Estimates, from a fitted model

For each compound: ML-estimated band gap energy [eV]; ML-estimated high-frequency dielectric constant; ML-estimated enthalpy of formation [eV/atom]
Ca0.9V0.1Te: 2.66, 6.1, -1.72
K3CuTeS9: 1.98, 4.8, -0.61
Ba0.32Sr0.68TiO3: 3.35, 5.3, -3.46
Lu3LaReNiO9: 1.40, 4.7, -3.05
NaBaPdO3 (P63/mmc): 1.27, 4.9, -1.76
Rb2Te4Zn3: 2.59, 5.8, -0.83
Sc0.92La0.08GaTe3: 0.63, 10, -0.95
SnPtSe3.98S0.02: 1.03, 14, -0.40
Ba2SnSe2S2: 2.25, 5.3, -1.64
ErGa3S6: 2.82, 5.8, -1.29
Mg0.94Cd0.06Te: 3.29, 5.0, -1.04
Dy3Tl6SI4Cl9: 3.00, 4.6, -1.58
Li0.34Cu1.66ZnSnS4: 1.53, 6.8, -0.67
Tb2PrVS7: 1.21, 8, -1.90
SbSn2S1.3Se0.7I3: 1.56, 9, -0.39
SrSbTe2F: 0.73, 13, -1.60
YbBi(NbO4)2: 3.69, 5.0, -2.84
NaInCl4: 4.86, 2.6, -1.59
MgSe0.4O0.6: 4.72, 4.3, -2.44
CdAg2SiSe4: 2.01, 6.6, -0.43
Ba2Mn2Sb2Te: 0.52, 11, -0.96
AlSbSe0.015: 1.65, 10, -0.26
Ga3AlSb4: 0.97, 13, -0.24
KFeBr3: 2.97, 3.3, -1.32
Rb4CuSb2Cl12: 1.31, 3.6, -1.51
V2BAs3O12: 2.38, 3.5, -1.90
Ba3P0.99V0.01N: 1.04, 9, -0.96
Y4ScSbS9: 1.71, 7.3, -1.93
NiAsSe3: 0.89, 12, -0.26
MgIn2SnSb4: 0.46, 13, -0.18
Te0.95V0.05: 0.35, 24, -0.02
HoH3Hg3O6: 3.02, 4.1, -1.26